Values estimated by a neural network for real and hypothetical materials (not simulated directly)

Task: estimate the ML-r2SCAN result for Sr3Cd on amorphous Al2O3 with 7 O/nm² between them (remark: a learned potential made the glass; this method failed a lab check).
Answer: effective work function of the metal on the dielectric 3.34 eV

Task: estimate the ML-r2SCAN result for amorphous HfO2 with a crystalline HfVN2 overlayer (remark: a learned potential made the glass; this method failed a lab check).
Answer: effective work function of the metal on the dielectric 3.52 eV

Q: What does ML-r2SCAN give for crystalline RuCd on amorphous Al2O3 (remark: a learned potential made the glass; this method failed a lab check)?
A: The effective work function of the metal on the dielectric is 4.40 eV.

Q: What does ML-r2SCAN give for amorphous ZrO2 with a Hf3Be overlayer, with 7 O/nm² at the interface (remark: a learned potential made the glass; this method failed a lab check)?
A: The effective work function of the metal on the dielectric is 3.57 eV.

Task: estimate the ML-r2SCAN result for amorphous Al2O3 with a largely disordered Mg overlayer, with 7 O/nm² at the interface (remark: a learned potential made the glass; this method failed a lab check).
Answer: effective work function of the metal on the dielectric 3.08 eV

Task: estimate the ML-r2SCAN result for amorphous ZrO2 with an Ag3Cu overlayer (remark: a learned potential made the glass; this method failed a lab check).
Answer: effective work function of the metal on the dielectric 4.04 eV

Task: estimate the ML-r2SCAN result for amorphous HfSiO4 with a crystalline Ru overlayer, with 2 O/nm² at the interface (remark: a learned potential made the glass; this method failed a lab check).
Answer: effective work function of the metal on the dielectric 5.04 eV

Q: What does ML-r2SCAN give for amorphous HfO2 with a crystalline Zr3RuC4 overlayer, with 2 O/nm² at the interface (remark: a learned potential made the glass; this method failed a lab check)?
A: The effective work function of the metal on the dielectric is 3.64 eV.